Machine-learning estimates for materials that may not exist.

1. (151) Ca6Dy4P6Se3 surface in C2/m: ML-r²SCAN (remark: 4f levels left out) VBM depth below vacuum 4.0 eV
2. (010) BrLaO surface in Pbca: ML-r²SCAN VBM depth below vacuum 7.2 eV
3. Zn2Si3Ta2O13 in P-1, (12-1) surface: ML-r²SCAN VBM depth below vacuum 7.5 eV
4. Rb2YNpS4 in P2/m, (100) surface: ML-r2SCAN+rVV10 VBM depth below vacuum 2.3 eV
5. LiZrTaO5 in P21/c, (100) surface: ML-r2SCAN+rVV10 VBM depth below vacuum 6.9 eV
6. (100) F7Mn2Mo surface in Cc: ML-r2SCAN+U VBM depth below vacuum 6.6 eV
7. KZnSiO2(BO3) in R3m, (11-20) surface: ML-r²SCAN VBM depth below vacuum 6.2 eV
8. Ti2InCoO6 in P-3, (0001) surface: ML-r²SCAN VBM depth below vacuum 5.1 eV